Surrogate-model predictions

When CoAl(110) on Si2N2O(110) (sinoite structure) is calculated with ML-r2SCAN+rVV10 (remark: this method failed its lab check), the separation work is 1.91 J/m2.

We ran ML-r2SCAN+rVV10 on a film of cubic Mo3Si(111) on hexagonal Sc5Si3(0001) and found that its ideal work of separation (W_sep) is 3.53 J/m2.

We ran ML-r2SCAN+rVV10 on a film of orthorhombic FeAl3Si2(100) on B1 TbTe(100) and found that its ideal work of separation (W_sep) is 1.1 J/m2.

We ran ML-r2SCAN+rVV10 on a film of tetragonal CaHCl(001) on tetragonal CaMoO4(101) and found that its ideal work of separation (W_sep) is 0.26 J/m2.